Machine-learning estimates, not calculations

When cubic MgAg(100)/Ruddlesden-Popper Ca₃Ti₂O₇(100) is calculated with ML-estimated r²SCAN+rVV10 (remark: this method failed a lab check: work of separation), the interface separation energy is 1.21 J/m2.
When Fm-3m LaSe(100) on P3121 Te(10-10) is calculated with ML-estimated r²SCAN+rVV10 (remark: this method failed a lab check: work of separation), the interface separation energy is 1.33 J/m2.
We ran ML-estimated r²SCAN+rVV10 on orthorhombic IrSi(011)/cubic PrN(100) (remark: this method failed a lab check: work of separation) and found that its interface separation energy is 2.22 J/m2.
We ran ML-estimated r²SCAN+rVV10 on P42/m PdS(110) on Fm-3m CdF2(110) and found that its interface separation energy is 0.41 J/m2.
When cubic Rb₂S(110)/trigonal MgCl₂(0001) is calculated with ML-estimated r²SCAN+rVV10, the interface separation energy is 0.2 J/m2.
When trigonal GaPO₄(101̄0)/tetragonal CdAs₂(110) is calculated with ML-estimated r²SCAN+rVV10, the interface separation energy is 0.69 J/m2.
We ran ML-estimated r²SCAN+rVV10 on hcp Er(101̄0)/B2 ErMg(100) and found that its interface separation energy is 2.23 J/m2.
When P63/mmc Ti3Al(10-10) on I41/amd HfSiO4(110) is calculated with ML-estimated r²SCAN+rVV10 (remark: this method failed a lab check: work of separation), the interface separation energy is 2.07 J/m2.
We ran ML-estimated r²SCAN+rVV10 on monoclinic YNbO₄(010)/tetragonal La₂O₂Te(101) and found that its interface separation energy is 0.61 J/m2.
When Pmn21 TaIrTe4(001) on P6/mmm Li3N(11-20) is calculated with ML-estimated r²SCAN+rVV10 (remark: this method failed a lab check: work of separation), the interface separation energy is 0.98 J/m2.
We ran ML-estimated r²SCAN+rVV10 on Im-3m W(100) on P-3m1 PtSe2(0001) and found that its interface separation energy is 2.56 J/m2.
We ran ML-estimated r²SCAN+rVV10 on hexagonal Ru(0001)/CrB-type NiB(111) and found that its interface separation energy is 4.51 J/m2.